SrYNb4 (Immm, No. 71) by ML-r2SCAN -> hyperbolic window width 0.00 eV